ML estimates for real and hypothetical materials.

## bilayer TiThSe4
ML-r²SCAN+rVV10 results
remark: this method failed a lab check
separation work: 0.295 J/m2

## stack of two AlAsS4 monolayers
ML-r²SCAN+rVV10 results
remark: this method failed a lab check
separation work: 0.215 J/m2

## stack of two SrLa2O4 monolayers
ML-r²SCAN+rVV10 results
remark: this method failed a lab check
separation work: 0.402 J/m2

## bilayer W2CdCl10
ML-r²SCAN+rVV10 results
remark: this method failed a lab check
separation work: 0.221 J/m2